Output of a DFT surrogate for real and hypothetical materials:

With ML-r2SCAN, we obtain for the a-SiO2/a-HfO2 interface with Tl–Sc oxide interlayer (cation ratio 75:25) (remark: a learned potential made the glass; this method failed a lab check; the HfO2 is largely crystalline) a threshold shift of -1.001 V.